Output of a DFT surrogate for known or invented materials (not simulated directly)

Crystal; Theory; Remark; Result
ZnSe₀.₇₅S₀.₂₅–Al₀.₂₅Ga₀.₇₅As₀.₆₈₇₅Sb₀.₃₁₂₅ heterointerface on GaAs(001); ML-HSE06 + SOC; this method failed a lab check; conduction-band edge of Al₀.₂₅Ga₀.₇₅As₀.₆₈₇₅Sb₀.₃₁₂₅ above that of ZnS₀.₂₅Se₀.₇₅ 0.19 eV
K0.5Ag0.5TaO3/NaTaO3 on BaTiO3(001); an ML model of a dielectric-dependent hybrid + SOC; this method failed a lab check; valence-band edge of K₀.₅Ag₀.₅TaO₃ above that of NaTaO₃ 0.27 eV